Machine-learning estimates, not calculations

ML-estimated HSE06 hybrid DFT run on m-HfO2, arsenic-vacancy pair (AsO–VO) (remark: shallow levels aren't counted) finished: (−/2−) charge transition level above the VBM = 5.49 eV
estimated HSE06 hybrid DFT run on ordered Hf0.5Zr0.5O2 (Pc), yttrium-vacancy pair (YHf–VZr), ordered alloy structure (remark: shallow levels aren't counted) finished: (−/2−) charge transition level above the VBM = 1.85 eV